Estimated by a model fitted to DFT

| compound | functional | remark | ideal work of separation (W_sep) [J/m^2] |
|---|---|---|---|
| TiRu(111) on a TiTe2(0001) substrate | ML-predicted r²SCAN+rVV10 | - | 2 |
| NbAs(001) on a MgWO4(010) substrate | ML-predicted r²SCAN+rVV10 | this method failed a lab check: work of separation | 2.38 |